These calculated values have been blurred a little, so none is exact

Cu2O [Pn-3m], complex of N at an O site and substitutional Zn on the Cu sublattice
functional: approximate HSE06
binding energy (positive if they attract) (N_O(-1) + Zn_Cu(+1) → N_O–Zn_Cu(0)): 1.1 eV

cubic BN, Mo interstitial carrying total charge +2
functional: approximate HSE06
migration barrier (in all three dimensions): 1.77 eV

orthorhombic Si2N2O, P(i)(+1)
functional: approximate HSE06
migration barrier (along [0 0 1]): 0.84 eV

bixbyite In2O3 [Ia-3], nearest-neighbour configuration of C substituting for O and C on the O sublattice
functional: approximate HSE06
remark: a level of C_O–C_O may be missing
ε(+4/+2) − E_V: 1.61 eV

La2O3 [P-3m1], Ti on interstitial sites in charge state +2, hexagonal, unpaired electrons: 2
functional: approximate r2SCAN
remark: The lowest form's or the saddle's largest moves, in the smaller cell and then in HSE06, add up to over 0.8 Å, so HSE06's value is less sure
kinetic barrier to long-range diffusion (within the (0 0 1) plane): 1.33 eV

bixbyite Y2O3, N on the O site beside a F_O substitution
functional: approximate HSE06
binding energy (positive if they attract) (F_O(+1) + N_O(-1) → F_O–N_O(0)): 0.41 eV

wurtzite ZnO, complex of a single Ga atom replacing Zn and the O monovacancy at nearest-neighbour separation
functional: approximate HSE06
fixed-charge binding energy for Ga_Zn(+1) + v_O(0) → Ga_Zn–v_O(+1): -0.42 eV

sapphire (Al2O3), Mg occupying one Al site with the Ca-on-Al substitution as its nearest neighbour
functional: approximate HSE06
binding energy evaluated at mid-gap: -0.21 eV

monoclinic ZrO2, +2 state of Mo interstitial, unpaired electrons: 2
functional: approximate HSE06
remark: In HSE06 the form with 0 unpaired electrons is 0.13 eV lower, and its own barrier is 3.35 eV
migration barrier (along [1 0 1]): 2.31 eV

SiGe, ordered as zinc blende (the real alloy is random), F_i interstitial beside the Si vacancy
functional: approximate HSE06
remark: v_Si–F_i(+1) can rearrange into a lower defect; v_Si–F_i(0) can rearrange into a lower defect
ε(+1/0) referenced to the valence band edge: 0.28 eV

fluorite-type NiSi2, substitutional Re on the Ni sublattice diffusing with a Ni vacancy
functional: approximate r2SCAN
remark: The final single points moved r2SCAN's barrier by +0.30 eV, so it depends on the k-points, or on which electronic state a run finds; In r2SCAN the search met a form with two or more host atoms on other elements' sites, 2.6 eV under the path's top; The r2SCAN search in 96 sites also met a path whose top is at only about 2.8 eV
diffusion barrier (in all three dimensions): 4.25 eV

ZrSiO4 [I41/amd], V_Zr vacancy
functional: approximate HSE06
remark: the host may rearrange around v_Zr(+1); a lower state of v_Zr(+1) may be missing; the host may rearrange around v_Zr(0)
+1/0 ionization level above the VBM: 0.83 eV